Estimates, from a fitted model

Columns: ML-estimated Debye temperature [kelvins]; ML-estimated heat of formation [eV per atom]; ML-estimated atomic volume Ω [Å³]
Mn2.66B1.88P0.12Rh5 360 -0.43 12.27
Au2O18Sr9Tc3 350 -2.45 14.69
P4/mmm Ti4NbMo5 330 -0.12 16.13
Co3Ni7 460 -0.03 10.93
B2FeZr2 560 -0.75 12.85
SiTa3 280 -0.35 16.65
BaMn1.78Fe0.22As2 260 -0.80 23.2
Al5CuFeMnNiPt (Pm-3m, no. 221) 400 -0.50 13.37